# Machine-learning estimates for possibly hypothetical materials (not simulated directly)

tetragonal Ba2SrTi2VO8 (space group P4/mmm) by ML-r2SCAN+U → plasma frequency 1.20 eV
cubic TiCrRuGa (space group F-43m) by ML-DFT-r2SCAN → plasma frequency 0.49 eV
monoclinic Ge5As2Bi8 (space group C2/m) by ML-r2SCAN+rVV10 → plasma frequency 4.17 eV
hexagonal Zn3Ni4Y2 (space group P-62m) by ML-DFT-r2SCAN → plasma frequency 3.88 eV
BaAuIn2Ag (space group Imm2) by ML-DFT-r2SCAN → plasma frequency 4.68 eV
Sr3CaAu4 (space group Im-3m) by ML-DFT-r2SCAN → plasma frequency 5.73 eV
Co3GaGe2 (space group P6/mmm) by ML-DFT-r2SCAN → plasma frequency 3.51 eV
rhombohedral Ti4Mn3Al5Co6C5 (space group R-3m) by ML-DFT-r2SCAN → plasma frequency 1.79 eV